# A fitted model's guesses for real and hypothetical materials

We ran ML-r2SCAN meta-GGA on Y2BC2 (space group I4/mmm) and found that its electron-phonon resistivity at 300 K is 27.8 μΩ cm.

When CuGa2PSe2 (space group R3) is calculated with ML-r2SCAN meta-GGA, the predicted bandgap is 0.67 eV.

When a film of RhZn on Al2O3 is calculated with ML-r2SCAN meta-GGA (remark: a learned potential made the glass; this method failed a lab check), the effective work function (EWF) is 4.12 eV.

We ran ML-r2SCAN+rVV10 with HSE06 band edges on P4/mmm CuAu(101) on Pmc21 AlGaN2(100) [wurtzite (11-20)] (remark: this method failed a lab check) and found that its electron Schottky barrier is 2.15 eV.

We ran ML-r2SCAN meta-GGA on orthorhombic In1 S5 Sr2 Y1 (space group #36) and found that its effective mass of holes is 1.39 m_0.

We ran ML-r2SCAN+rVV10 on the (10-14) surface of Bi2InTe4 (space group R-3m) and found that its work function is 4.52 eV.

We ran ML-r2SCAN+rVV10 on triclinic Rb4 Se6 Si1 Sn1(011) (space group #1) and found that its ionisation energy is 4.41 eV.

We ran ML-r2SCAN meta-GGA on the (21-31) surface of Zn3CaSi2O8 (space group R3) and found that its surface energy is 1.08 J/m^2.

When CdTe (001) with a Ni3Sn4 overlayer is calculated with ML-r2SCAN meta-GGA, the interface energy per unit area is 0.78 J/m^2.

When the (111) surface of RbMg4As3 (space group P4/mmm) (from the bulk band edges) is calculated with ML-r2SCAN+rVV10, the ionisation energy is 3.83 eV.

When CuSe2 (010) [Pnnm] on a Ba2SnO4 (001) [I4/mmm] substrate is calculated with ML-r2SCAN+rVV10 (remark: this method failed a lab check), the work of separation is 0.40 J/m^2.

We ran an ML model of a dielectric-dependent hybrid with spin–orbit coupling on KTaO3/SrHf0.75Ti0.25O3, (001) orientation, at the in-plane lattice constant of PbSn0.5Ti0.5O3 (remark: this method failed a lab check) and found that its conduction band step from KTaO3 to SrHf0.75Ti0.25O3 is 1.02 eV.